Machine-learning estimates for possibly hypothetical materials:

ML-r²SCAN+rVV10 with HSE06 band edges run on 1L Sb₂Te₃/TiTe₂ interface (remark: this method failed a lab check) finished: Schottky barrier height for electrons = 0.39 eV